1. orthorhombic Ca3Rh(001) (Cmcm): ML-RPBE ΔE_H (RPBE) -0.58 eV